Estimated by a model fitted to DFT

K(110) in contact with N-ended TaN(0001) (tungsten carbide structure)
functional: estimated r2SCAN+rVV10
remark: this method has passed no lab check, and failed one on pairs that react
interfacial cleavage energy: 2.01 J/m^2

Pbcn W2C(111) on P4/nmm TaMoN(001)
functional: estimated r2SCAN+rVV10
work of separation (WoS): 3.03 J/m^2

Mo(110) on Al-ended Ti2AlN(0001) (211 MAX structure)
functional: estimated r2SCAN+rVV10
remark: this method has passed no lab check, and failed one on pairs that react
interfacial cleavage energy: 4.63 J/m^2

AgScSe₂(101̄0) covered by NbTe₄(100)
functional: estimated r2SCAN+rVV10
remark: this method failed a lab check: work of separation
work of separation (WoS): 0.29 J/m^2

TaTe₂(201̄) covered by LaCu₂(101̄0)
functional: estimated r2SCAN+rVV10
work of separation (WoS): 1.58 J/m^2

hexagonal BN(0001) covered by YCo₅(0001)
functional: estimated r2SCAN+rVV10
remark: this method failed a lab check: work of separation
work of separation (WoS): 0.95 J/m^2

Pd(111) on HfO2(001) (baddeleyite structure)
functional: estimated r2SCAN+rVV10
remark: this method failed a lab check: a work of adhesion's change between two substrates
interfacial cleavage energy: 1.35 J/m^2

Cu₂CdGeS₄(010) covered by TiO(001)
functional: estimated r2SCAN+rVV10
remark: this method failed a lab check: work of separation
work of separation (WoS): 1.35 J/m^2

TaB₂(101̄1) covered by WN(101̄0)
functional: estimated r2SCAN+rVV10
work of separation (WoS): 1.76 J/m^2

I4/mmm TiGa3(101) on Fd-3m Bi2Ir2O7(111)
functional: estimated r2SCAN+rVV10
work of separation (WoS): 2.91 J/m^2

Bi(0001) in contact with Ni₂B(112) (CuAl2 type)
functional: estimated r2SCAN+rVV10
remark: this method has passed no lab check, and failed one on pairs that react
interfacial cleavage energy: 1.86 J/m^2

Sr₂Nb₅O₉(001) covered by YMg(100)
functional: estimated r2SCAN+rVV10
work of separation (WoS): 2.23 J/m^2

TbPO₄(100) covered by Ge₂As₂Te₅(0001)
functional: estimated r2SCAN+rVV10
work of separation (WoS): 0.3 J/m^2

Ca₂Ta₂O₇(110) covered by c-BN(110)
functional: estimated r2SCAN+rVV10
work of separation (WoS): 1.05 J/m^2

CuInSe₂(101) covered by tetragonal ZrO₂(001)
functional: estimated r2SCAN+rVV10
work of separation (WoS): 0.53 J/m^2

P63/mmc Hf2S(10-12) on Pm-3n V3Si(100)
functional: estimated r2SCAN+rVV10
work of separation (WoS): 3.8 J/m^2

CoGa(110) covered by Ti(0001)
functional: estimated r2SCAN+rVV10
work of separation (WoS): 4.51 J/m^2

TlBiTe₂(011̄2) covered by GaAs(110)
functional: estimated r2SCAN+rVV10
work of separation (WoS): 0.55 J/m^2

NbTe₄(100) covered by MgAu(110)
functional: estimated r2SCAN+rVV10
work of separation (WoS): 0.89 J/m^2

SrN₂O₆(110) covered by bcc W(110)
functional: estimated r2SCAN+rVV10
remark: this method failed a lab check: work of separation
work of separation (WoS): 2.23 J/m^2

Nb₃Au(100) covered by TbAs(100)
functional: estimated r2SCAN+rVV10
work of separation (WoS): 2.34 J/m^2

InI(111) covered by Cu₂GeSe₃(010)
functional: estimated r2SCAN+rVV10
work of separation (WoS): 0.45 J/m^2

TaBO₄(110) covered by TmMg(100)
functional: estimated r2SCAN+rVV10
remark: this method failed a lab check: work of separation
work of separation (WoS): 2.37 J/m^2

Pd₄Se(110) covered by Fe₃Al(100)
functional: estimated r2SCAN+rVV10
work of separation (WoS): 4.17 J/m^2

Ru(0001) covered by Hf₂S(0001)
functional: estimated r2SCAN+rVV10
work of separation (WoS): 5.18 J/m^2

Pnma IrGe(011) on Cmcm SrSn(010)
functional: estimated r2SCAN+rVV10
work of separation (WoS): 1.45 J/m^2

Pm-3m Ni3Si(110) on P-3m1 SnSe2(0001)
functional: estimated r2SCAN+rVV10
remark: this method failed a lab check: work of separation
work of separation (WoS): 2.65 J/m^2

CoAsS(010) covered by Zr₃Ge(100)
functional: estimated r2SCAN+rVV10
remark: this method failed a lab check: work of separation
work of separation (WoS): 3.55 J/m^2

BP(110) covered by ZrTe₃(101̄)
functional: estimated r2SCAN+rVV10
remark: this method failed a lab check: work of separation
work of separation (WoS): 0.69 J/m^2

Tl(0001) in contact with HfSi₂(101) (C49 type)
functional: estimated r2SCAN+rVV10
remark: this method has passed no lab check, and failed one on pairs that react
interfacial cleavage energy: 1.31 J/m^2

Pt(111) on Si2N2O(010) (sinoite structure)
functional: estimated r2SCAN+rVV10
remark: this method failed its lab check
interfacial cleavage energy: 2.22 J/m^2

TaO₂(100) covered by ScNi₂(110)
functional: estimated r2SCAN+rVV10
work of separation (WoS): 2.34 J/m^2